Surrogate-model predictions

Compound; Method; Remark; Interfacial work of separation [J m-2]
I4/mmm La2O2Te(102) on P-3m1 CaZn2As2(10-11); ML-predicted r²SCAN+rVV10; -; 0.6
NbAs (001) deposited on TiGe2 (111); ML-predicted r²SCAN+rVV10; -; 3.42
Im-3m W(110) on P6/mmm ThIr5(10-10); ML-predicted r²SCAN+rVV10; -; 5.2
FeAs2 (101) deposited on Cu2ZnSiTe4 (001); ML-predicted r²SCAN+rVV10; -; 1.05
La2O2S (0001) deposited on Y2Si2O7 (010); ML-predicted r²SCAN+rVV10; -; 1.23
Pt3Ge (101) deposited on WSe2 (0001); ML-predicted r²SCAN+rVV10; this method failed a lab check: work of separation; 0.99
Fm-3m PbS(111) on R-3m RbSmS2(0001); ML-predicted r²SCAN+rVV10; -; 0.82
film of Y (0001) on polar orthorhombic hafnia-structured ZrO2 (110); ML-predicted r²SCAN+rVV10; this method failed a lab check: a work of adhesion's change between two substrates; 2.36
TaN (10-11) (P-62m) deposited on orthorhombic BiVO4 (010); ML-predicted r²SCAN+rVV10; this method failed a lab check: work of separation; 1.8
Ta2B (101) deposited on NaInS2 (10-14); ML-predicted r²SCAN+rVV10; this method failed a lab check: work of separation; 2.26
film of Au (001) on Li-terminated LiAlO2 (101); ML-predicted r²SCAN+rVV10; this method failed a lab check: a work of adhesion's change between two substrates; 0.63
P4/mmm CuAu(110) on I4/mcm Hf2Ge(211); ML-predicted r²SCAN+rVV10; -; 3.26
AgInS2 (110) deposited on MgAl2O4 (110); ML-predicted r²SCAN+rVV10; -; 1.01
Ag3Sn (100) deposited on ZnSiN2 (120); ML-predicted r²SCAN+rVV10; this method failed a lab check: work of separation; 1.53
P-62m TaN(10-10) on I-42m Cu2ZnSiTe4(103); ML-predicted r²SCAN+rVV10; this method failed a lab check: work of separation; 2.19
PdSb2 (111) deposited on rhombohedral Al2O3 (01-12); ML-predicted r²SCAN+rVV10; this method failed a lab check: work of separation; 0.91
Ag (110) deposited on hexagonal CdSe (10-10); ML-predicted r²SCAN+rVV10; this method failed a lab check: work of separation; 0.95
film of Ag (001) on IrSi (011); ML-predicted r²SCAN+rVV10; this method has passed no lab check, and failed one on pairs that react; 2.28
LaZn5 (10-10) deposited on ZrN (100); ML-predicted r²SCAN+rVV10; -; 1.83
Co2Si (001) deposited on As2Se3 (010); ML-predicted r²SCAN+rVV10; this method failed a lab check: work of separation; 1.78
LaZn (100) deposited on trigonal Si3N4 (10-10); ML-predicted r²SCAN+rVV10; this method failed a lab check: work of separation; 2.93
CuCrO2 (1-102) deposited on CaZrO3 (100); ML-predicted r²SCAN+rVV10; -; 1.2
rhombohedral MoS2 (0001) deposited on K2MgH4 (001); ML-predicted r²SCAN+rVV10; -; 0.28
Pt (110) deposited on Ta2B (001); ML-predicted r²SCAN+rVV10; -; 5.96